Estimated by a model fitted to DFT

ML-DFT-HSE06 gives the Ca-Ge pair (Ca_Si–Ge_Si) in 4H-SiC a binding energy Eb (positive means attraction) for (Ca_Si-Ge_Si)⁻¹ formed from Ca_Si⁻¹ + Ge_Si⁰ of -0.01 eV.
ML-DFT-HSE06 predicts that the B-N pair (B_Hf–Nᵢ) in baddeleyite-type HfO₂ has a binding energy Eb (positive means attraction) for (B_Hf-Nᵢ)⁺¹ formed from B_Hf⁻¹ + Nᵢ⁺² of 2.75 eV.
surrogate DFT-HSE06 gives the Be-Li pair (Be_Al–Li_Al) in corundum (Al₂O₃) a binding energy Eb (positive means attraction) for Fermi level at the conduction band minimum of -0.94 eV.
surrogate DFT-HSE06 predicts that the Te-Na pair (Te_Si–Naᵢ) in diamond cubic Si has a binding energy Eb (positive means attraction) for (Te_Si-Naᵢ)⁺³ formed from Te_Si⁺² + Naᵢ⁺¹ of -0.74 eV.